Machine-learning estimates, not calculations

polar orthorhombic HfO2, W_Hf-Co_i pair by ML-HSE06 (remark: shallow levels aren't counted) -> +4/+3 transition level relative to the CBM (downward) 3.82 eV